Machine-learning estimates, not calculations

Task: estimate the surrogate HSE06 result for the Sc-on-W substitution adjacent to the Cl-on-S substitution in 2H-WS2 in P63/mmc.
Answer: binding energy (positive if they attract) (between neutral defects) 2.23 eV

Task: estimate the ML-HSE06 result for a complex of an interstitial Be atom and substitutional N on the O site at nearest-neighbour separation in bixbyite In2O3.
Answer: association energy for N_O(+4) + Be_i(+2) → N_O–Be_i(+6) -2.4 eV

Task: estimate the surrogate HSE06 result for O substituting for Si directly beside Te on the Si sublattice in diamond cubic Si in Fd-3m.
Answer: fixed-charge binding energy (q = 0) 2.56 eV

Task: estimate the estimated HSE06 result for a complex of yttrium replacing a hafnium atom and a Cu_i interstitial in hafnon, HfSiO4.
Answer: E_B (neutral) 6.45 eV

Task: estimate the estimated HSE06 result for the Na_Si-V_O complex in α-quartz SiO2.
Answer: charge-conserving binding energy for Na_Si(+1) + v_O(+2) → Na_Si–v_O(+3) 2.26 eV

Task: estimate the estimated HSE06 hybrid DFT result for an interstitial vanadium atom complexed with substitutional sulfur on the oxygen site in monoclinic hafnium(IV) oxide.
Answer: E_bind for S_O^{×} + vanadium_i^{•} ⇌ (S_O-vanadium_i)^{•} (positive if bound) 0.52 eV

Q: What does surrogate HSE06 give for the 1NN complex of substitutional Li on the Al site with Ge on the Al sublattice in sapphire (Al2O3)?
A: The complex binding energy with E_F at the valence band's top is -0.21 eV.

Q: What does surrogate HSE06 give for one Be atom in place of a host Si atom directly beside Li at a site normally held by Zr in zircon-type ZrSiO4?
A: The binding energy (positive if they attract) (Be_Si(-1) + Li_Zr(-3) → Be_Si–Li_Zr(-4)) is -0.49 eV.

Q: What does estimated HSE06 give for C on Zr's site next to interstitial Na in HfZrO4 in Pc (an ordered alloy)?
A: The binding energy of the complex formed via C_Zr(+1) + Na_i(+1) → C_Zr–Na_i(+2) is 0.91 eV.

Q: What does ML-predicted HSE06 give for the Ti_Zr substitutional defect adjacent to Ti at a site normally held by Zr in monoclinic ZrO2?
A: The binding energy (Fermi level at the conduction band's bottom) is -0.31 eV.

Task: estimate the ML-predicted HSE06 result for the nearest-neighbour pair of one Fe atom in an interstitial position and F at a site normally held by S in bulk 2H-MoS2.
Answer: binding energy with pair and constituents neutral 0.9 eV

Q: What does ML-estimated HSE06 give for a complex of Pt substituting for Ge and a H atom at an interstitial site in alpha-Ge?
A: The energy lowering upon pairing, Pt_Ge(0) + H_i(+1) → Pt_Ge–H_i(+1) is 0.91 eV.

Task: estimate the ML-HSE06 result for Al on C's site next to Sn on C's site in 4H-SiC in P63mc.
Answer: defect-pair binding energy for Al_C(0) + Sn_C(0) → Al_C–Sn_C(0) 0.56 eV

Q: What does surrogate HSE06 give for Zn on the Al sublattice directly beside a single Y atom replacing Al in wurtzite AlN in P63mc?
A: The energy gain upon Y_Al(0) + Zn_Al(-1) → Y_Al–Zn_Al(-1) is 0.05 eV.

Q: What does estimated HSE06 give for a complex of the Cu-on-Ge substitution and In occupying one Ge site at nearest-neighbour separation in α-quartz GeO2 in P3121?
A: The energy released by the reaction Cu_Ge(-1) + In_Ge(-1) → Cu_Ge–In_Ge(-2) is -0.1 eV.

Task: estimate the ML-predicted HSE06 result for a Be atom occupying an Al site paired with Nb replacing an Al atom in zinc-blende AlAs.
Answer: binding energy (positive if they attract) (Be_Al(-1) + Nb_Al(0) → Be_Al–Nb_Al(-1)) 0.09 eV

Task: estimate the ML-predicted HSE06 result for Cd on the Ga sublattice with C at an interstitial site as its nearest neighbour in zinc-blende GaP.
Answer: binding energy when E_F lies at the conduction band's bottom -0.61 eV

Task: estimate the estimated HSE06 result for the N_Si-Sc_Ge complex in SiGe, ordered as zinc blende (the real alloy is random).
Answer: reaction energy gain for N_Si(-1) + Sc_Ge(-1) → N_Si–Sc_Ge(-2) 0.81 eV

Q: What does estimated HSE06 give for the first-neighbour pair formed by C occupying one La site and an extra F atom between lattice sites in hexagonal La2O3 in P-3m1?
A: The fixed-charge binding energy for C_La(-5) + F_i(-1) → C_La–F_i(-6) is -0.14 eV.

Task: estimate the estimated HSE06 result for Si on Ga's site next to interstitial Na in beta-Ga2O3 in C2/m.
Answer: complex binding energy for total charge +2 -0.39 eV

Q: What does ML-predicted HSE06 give for Ti at an O site paired with a missing Ti atom in anatase TiO2 in I41/amd?
A: The binding energy when E_F lies at the host's own trapped hole's level is 1.92 eV.

Q: What does surrogate HSE06 give for the Nb_B substitutional defect in the first coordination shell of Ta on the B sublattice in BN in F-43m?
A: The equilibrium binding energy at the valence band's top is -1.87 eV.

Q: What does ML-predicted HSE06 give for a complex of Mg in place of one Zn atom and a F atom at an interstitial site in wurtzite ZnO in P63mc?
A: The binding energy associated with Mg_Zn(0) + F_i(0) → Mg_Zn–F_i(0) is 0.31 eV.

Task: estimate the estimated HSE06 result for the Hf_Sn-N_i pair in rutile SnO2 in P42/mnm.
Answer: defect-pair binding energy for Hf_Sn(0) + N_i(+2) → Hf_Sn–N_i(+2) 0.44 eV